ML estimates for known or invented materials:

compound & symmetry & theory & predicted band gap [eV] \\
\hline
MoBi13 & C2/m, #12 & ML-DFT-r2SCAN & 0.0 \\
Ni2Ga2O5 & P2, #3 & ML-r²SCAN+U & 2.4 \\